Surrogate-model predictions for materials that may not exist:

ML-r2SCAN+U run on ordered Ba0.5Ca0.5MnO3(10-10) surface (space group P6_3/mmc, no. 194), from the bulk band edges finished: valence band maximum below the vacuum level = 4.6 eV